## Ag2CdSeSiTe3 (space group Cm)
ML-r2SCAN+rVV10 results
εs: 11.3

## Re2GaAlSi2 (space group P4mm)
ML-DFT-r2SCAN results
εs: 40.2

## AgGaS2 (space group R3m)
ML-r2SCAN+rVV10 results
εs: 14.3

## AsCuF5 (space group P-1)
ML-r2SCAN and r2SCAN+rVV10 results
εs: 7.6

## As2Cs2Lu2O9 (space group P-1)
ML-DFT-r2SCAN results
εs: 8.9

## Ba2O6SbTl (space group C2/m)
ML-DFT-HSE06 results
εs: 21.5

## Ag2BiGaS4 (space group Pmn21)
ML-DFT-r2SCAN results
εs: 14.4

## BaO6RuV (space group P312)
ML-r2SCAN+U results
εs: 27.4

## güggenite (Cu2MgO3)
ML-PBEsol+U results
εs: 13.1

## Sb2Te2O7 (space group C2/m)
ML-DFT-r2SCAN results
εs: 21.8

## NaO4SiY (space group C2/c)
ML-DFT-r2SCAN results
εs: 9.1

## Ba2LaO6Sb (space group C2/m)
ML-DFT-r2SCAN results
εs: 22.6

## B2Be2CaClKO6 (space group P-31c)
ML-DFT-r2SCAN results
εs: 6.6

## CsHTeO4 (space group P21/c)
ML-DFT-r2SCAN results
εs: 7.1

## Li3Cd2In2GaHg4S12 (space group I-4)
ML-r2SCAN and r2SCAN+rVV10 results
εs: 11.8

## BaCs2Pb2S4 (space group C2/m)
ML-r2SCAN and r2SCAN+rVV10 results
εs: 13.5

## AlCuTe2 (space group Pm)
ML-r2SCAN and r2SCAN+rVV10 results
εs: 9.6

## CaNb2O6 (space group P2_1/c)
ML-DFT-r2SCAN results
εs: 32.1

## AuBaO2 (space group C2/m)
ML-PBE0 results
εs: 14.6

## Ag2MgO4 (space group I4_1/amd)
ML-DFT-r2SCAN results
εs: 9.6

## GeMg2N4Si (space group Pmn2_1)
ML-DFT-r2SCAN results
εs: 8.4

## Cl6FeK2Na (space group Fm-3m)
ML-r2SCAN+U+rVV10 and HSE06 results
εs: 8.5

## S2Sr3Te (space group P-3m1)
ML-DFT-r2SCAN results
εs: 10.8

## Al4GeS4 (space group Pa-3)
ML-DFT-r2SCAN results
εs: 8.5

## MgAlVS4 (space group Imma)
ML-DFT-HSE06 results
εs: 11.0

## ZnIn2O4 (space group Fd-3m)
ML-r2SCAN+U, with HSE06's ε∞ results
εs: 10.3

## AlCrFeO4 (space group C2/c)
ML-r2SCAN and r2SCAN+rVV10 results
εs: 10.4

## N2S (space group P-1)
ML-r2SCAN and r2SCAN+rVV10 results
εs: 3.85

## AgAsFLa (space group C2/c)
ML-r2SCAN0 results
εs: 23.6

## SrSO3 (space group P21/c)
ML-DFT-r2SCAN results
εs: 7.9

## Ge2O7Y2 (space group I4_1/a)
ML-r2SCAN+U, with HSE06's ε∞ results
εs: 12.9

## TlVMoO6 (space group P-1)
ML-r2SCAN0 results
εs: 16.8